Surrogate-model predictions

ML-predicted hybrid DFT (HSE06) predicts that Ta on Hf's site next to interstitial Mn in HfZrO4 in Pc (an ordered alloy) (remark: shallow levels aren't counted) has a charge-state transition level (-3/-4) referenced to the VBM of 5.23 eV.

ML-predicted hybrid DFT (HSE06) gives a complex of interstitial chlorine and arsenic replacing tin in cassiterite (stannic oxide) (remark: shallow levels aren't counted) a charge-state transition level (+2/0) referenced to the VBM of 2.09 eV.

estimated hybrid DFT (HSE06) gives a complex of scandium replacing aluminum and lithium replacing aluminum in α-aluminium oxide in R-3c, No. 167 (remark: shallow levels aren't counted) a charge-state transition level (+1/0) referenced to the VBM of 0.73 eV.

ML-predicted hybrid DFT (HSE06) gives Ca on Hf's site next to Ca on Hf's site in monoclinic HfO2 in P21/c (remark: shallow levels aren't counted) a charge-state transition level (-1/-2) referenced to the VBM of 1.1 eV.

estimated hybrid DFT (HSE06) predicts that Sc on Si's site next to Se on C's site in 4H-SiC in P63mc (remark: shallow levels aren't counted) has a charge-state transition level (0/-1) referenced to the VBM of 3.09 eV.

surrogate hybrid DFT (HSE06) gives a complex of titanium replacing boron and fluorine replacing nitrogen in boron nitride in F-43m, No. 216 (remark: shallow levels aren't counted) a charge-state transition level (+3/+2) referenced to the VBM of 1.68 eV.

estimated hybrid DFT (HSE06) gives a complex of yttrium replacing silicon and an oxygen-on-silicon antisite in α-quartz silicon dioxide (remark: shallow levels aren't counted) a charge-state transition level (+2/+1) referenced to the VBM of 0.36 eV.

ML-estimated hybrid DFT (HSE06) predicts that a complex of nitrogen replacing oxygen and arsenic replacing magnesium in magnesia (remark: shallow levels aren't counted) has a charge-state transition level (+3/+2) referenced to the VBM of 0.31 eV.

estimated hybrid DFT (HSE06) predicts that Cu on Al's site next to Ge on Al's site in zinc-blende AlAs in F-43m (remark: shallow levels aren't counted) has a charge-state transition level (0/-1) referenced to the VBM of 0.67 eV.

estimated hybrid DFT (HSE06) gives a complex of nitrogen replacing oxygen and lanthanum replacing hafnium in hafnon (hafnium orthosilicate) (remark: shallow levels aren't counted) a charge-state transition level (-1/-2) referenced to the VBM of 3.36 eV.

ML-estimated hybrid DFT (HSE06) predicts that P on Si's site next to Ta on Si's site in Si2N2O in Cmc21 (remark: shallow levels aren't counted) has a charge-state transition level (-1/-2) referenced to the VBM of 5.24 eV.

estimated hybrid DFT (HSE06) gives a complex of the oxygen vacancy and molybdenum replacing zirconium in baddeleyite (zirconium oxide) (remark: shallow levels aren't counted) a charge-state transition level (-2/-3) referenced to the VBM of 5.04 eV.

ML-predicted hybrid DFT (HSE06) gives a complex of substitutional tellurium and substitutional beryllium in cubic diamond (carbon) (remark: shallow levels aren't counted) a charge-state transition level (0/-1) referenced to the VBM of 4.44 eV.

ML-hybrid DFT (HSE06) predicts that a complex of interstitial sodium and barium replacing titanium in rutile titania in P42/mnm, No. 136 (remark: shallow levels aren't counted) has a charge-state transition level (+1/-1) referenced to the VBM of 0.97 eV.

ML-estimated hybrid DFT (HSE06) gives a complex of interstitial iron and aluminum replacing gallium in beta-gallia in C2/m, No. 12 (remark: shallow levels aren't counted) a charge-state transition level (+1/0) referenced to the VBM of 3.74 eV.

surrogate hybrid DFT (HSE06) predicts that a complex of interstitial vanadium and interstitial lithium in gallium(III) arsenide (remark: shallow levels aren't counted) has a charge-state transition level (+3/+2) referenced to the VBM of 0.08 eV.

ML-estimated hybrid DFT (HSE06) predicts that a complex of tellurium replacing oxygen and magnesium replacing copper in cuprite dicopper oxide (remark: shallow levels aren't counted) has a charge-state transition level (+1/0) referenced to the VBM of 1.64 eV.

surrogate hybrid DFT (HSE06) predicts that a complex of substitutional nickel and substitutional indium in germanium (remark: shallow levels aren't counted) has a charge-state transition level (0/-1) referenced to the VBM of 0.09 eV.

ML-estimated hybrid DFT (HSE06) predicts that a complex of interstitial iron and phosphorus replacing nitrogen in gallium(III) nitride (remark: shallow levels aren't counted) has a charge-state transition level (+3/+2) referenced to the VBM of 0.25 eV.

estimated hybrid DFT (HSE06) predicts that a complex of interstitial copper and interstitial cobalt in silicon (remark: shallow levels aren't counted) has a charge-state transition level (+1/0) referenced to the VBM of 0.74 eV.

ML-hybrid DFT (HSE06) gives a complex of interstitial carbon and arsenic replacing germanium in rutile germanium oxide in P42/mnm, No. 136 (remark: shallow levels aren't counted) a charge-state transition level (+2/+1) referenced to the VBM of 2.21 eV.

estimated hybrid DFT (HSE06) gives a complex of sulfur replacing oxygen and silver replacing lanthanum in A-type lanthanum(III) oxide (remark: shallow levels aren't counted) a charge-state transition level (+2/0) referenced to the VBM of 2.01 eV.

ML-estimated hybrid DFT (HSE06) predicts that a complex of interstitial nitrogen and yttrium replacing zinc in zinc telluride (remark: shallow levels aren't counted) has a charge-state transition level (+1/0) referenced to the VBM of 0.12 eV.

surrogate hybrid DFT (HSE06) predicts that B on Si's site next to Sc on Si's site in beta-Si3N4 in P63/m (remark: shallow levels aren't counted) has a charge-state transition level (0/-1) referenced to the VBM of 0.95 eV.

estimated hybrid DFT (HSE06) predicts that a complex of interstitial vanadium and hafnium replacing lanthanum in rhombohedral perovskite lanthanum aluminum oxide (remark: shallow levels aren't counted) has a charge-state transition level (+5/+4) referenced to the VBM of 0.89 eV.

ML-predicted hybrid DFT (HSE06) gives a complex of tantalum replacing gallium and nickel replacing indium in CuAu-type In0.5Ga0.5As (ordered alloy) (remark: shallow levels aren't counted) a charge-state transition level (+1/0) referenced to the VBM of 0.56 eV.

estimated hybrid DFT (HSE06) gives Br on O's site next to interstitial N in wurtzite BeO in P63mc (remark: shallow levels aren't counted) a charge-state transition level (-2/-4) referenced to the VBM of 9.56 eV.

ML-estimated hybrid DFT (HSE06) gives a complex of interstitial lithium and interstitial potassium in calcium fluoride in Fm-3m, No. 225 (remark: shallow levels aren't counted) a charge-state transition level (+2/0) referenced to the VBM of 8.3 eV.

ML-predicted hybrid DFT (HSE06) gives N on P's site next to Ni on In's site in zinc-blende InP in F-43m (remark: shallow levels aren't counted) a charge-state transition level (+1/0) referenced to the VBM of 0.09 eV.

ML-predicted hybrid DFT (HSE06) predicts that a complex of tungsten replacing indium and selenium replacing oxygen in cubic indium sesquioxide (remark: shallow levels aren't counted) has a charge-state transition level (+3/+2) referenced to the VBM of 2.54 eV.

estimated hybrid DFT (HSE06) predicts that Mn on Al's site next to interstitial H in wurtzite AlN in P63mc (remark: shallow levels aren't counted) has a charge-state transition level (+2/+1) referenced to the VBM of 0.48 eV.

surrogate hybrid DFT (HSE06) predicts that a complex of nickel replacing gallium and a gallium-on-antimony antisite in gallium antimonide (remark: shallow levels aren't counted) has a charge-state transition level (-2/-3) referenced to the VBM of 0.65 eV.